{"formula": "Ag(100) contact to monolayer BiOI", "xc": "ML-r²SCAN+rVV10 with HSE06 band edges", "remark": "this method failed a lab check", "n-type SBH [eV]": -0.6}
{"formula": "FeHfZrS5", "sg": "P4/nmm", "xc": "ML-r²SCAN+rVV10", "modulus of rigidity [GPa]": 33}
{"formula": "Co(0001) on Ta2C(01−11) (anti-CdI2 structure)", "xc": "ML-r²SCAN+rVV10", "remark": "this method failed a lab check", "work of interfacial separation per unit area [J/m2]": 4.1}
{"formula": "a-SiO2/a-HfO2 heterostructure with a ternary oxide interlayer of 50 cation% Ge and 50 cation% Tl", "xc": "ML-r²SCAN", "remark": "a learned potential made the glass; this method failed a lab check; the HfO2 is largely crystalline", "Vth change [V]": -0.81}
{"formula": "Ti5AlB8", "sg": "P6_3/mmc, no. 194", "xc": "ML-r²SCAN", "unscreened plasma frequency [eV]": 3.1}
{"formula": "Ca4AlGe3", "sg": "Pmm2, no. 25", "xc": "ML-r²SCAN", "unscreened plasma frequency [eV]": 2.5}
{"formula": "LiAlSi2As4", "sg": "Pmn2_1, no. 31", "case": "(012) surface plane", "xc": "ML-r²SCAN", "E_surf [J/m2]": 0.7}
{"formula": "amorphous S68B32 oxide", "xc": "ML-r²SCAN", "remark": "a learned potential made the glass", "zero-frequency dielectric constant": 5.2}
{"formula": "cubic AlP(100)/β-K2SO4(001) heterojunction, lattice match 2", "xc": "ML-r²SCAN+rVV10 with HSE06 band edges", "Ev(AlP) - Ev(K2SO4) [eV]": 3.6}
{"formula": "Pnma CaMnO3(010) on P63/mmc MoTe2(0001)", "xc": "ML-r²SCAN+rVV10 with HSE06 band edges", "Ev(CaMnO3) - Ev(MoTe2) [eV]": -1.5}
{"formula": "β-tungsten", "case": "dilute solid solution of hafnium", "xc": "ML-r²SCAN", "E_sol relative to the pure solute element [eV]": 0.2}
{"formula": "tetragonal NbP(001) deposited on tetragonal ZrO2(001)", "xc": "ML-r²SCAN+rVV10 with HSE06 band edges", "remark": "this method failed a lab check", "n-type SBH [eV]": 1.2}
{"formula": "Ba8W3Re2O24", "sg": "R3m, no. 160", "xc": "ML-r²SCAN", "predicted E_gap [eV]": 2.6}
{"formula": "MgPd2Au5", "sg": "Pbam, no. 55", "xc": "ML-r²SCAN", "modulus of rigidity [GPa]": 40}
{"formula": "Mg5Sn4Pd", "sg": "P321, no. 150", "xc": "ML-r²SCAN", "unscreened plasma frequency [eV]": 5.4}
{"formula": "SrZn3Al2", "sg": "Ama2", "xc": "ML-r²SCAN", "unscreened plasma frequency [eV]": 3.9}
{"formula": "LiNa4F5", "sg": "I4/m", "xc": "ML-r²SCAN", "me* [m_0]": 0.6}
{"formula": "Ni5Pt7", "sg": "P-1, no. 2", "xc": "ML-r²SCAN", "modulus of rigidity [GPa]": 83}
{"formula": "a-Al2O3/La3Ti interface", "xc": "ML-r²SCAN", "remark": "a learned potential made the glass; this method failed a lab check", "metal gate effective work function [eV]": 3.4}
{"formula": "Mg2CdZn2S5", "sg": "Imm2, no. 44", "case": "zinc-site vacancy (VZn), in the growth environment that most promotes this defect", "xc": "ML-r²SCAN+rVV10 with HSE06 band edges", "remark": "further charges may be stable", "defect formation energy at mid-gap [eV]": 1.7}
{"formula": "LaBiGa2O6", "sg": "Imm2, no. 44", "xc": "ML-HSE06", "predicted E_gap [eV]": 4.4}
{"formula": "Y3Pd", "sg": "Pnma, no. 62", "case": "(112) surface plane", "xc": "ML-RPBE", "ΔE_N (RPBE) [eV]": -2.8}
{"formula": "Co73Hf20N7 glass", "xc": "ML-r²SCAN", "remark": "a learned potential made the glass; the modulus is about 15% above a fully relaxed glass's", "modulus of elasticity in tension [GPa]": 147}
{"formula": "Y2OF4", "sg": "R-3m", "xc": "ML-r²SCAN+rVV10", "predicted E_gap [eV]": 6.3}